FeGa2Se4 [I-4] / ML-hybrid DFT (HSE06) / high-frequency dielectric constant ε∞: 6.34
Al(001) on S-ended Ti2SC(0001) (211 MAX structure) / ML-r²SCAN+rVV10 (remark: this method failed a lab check) / work of interfacial separation per unit area: 1.63 J/m2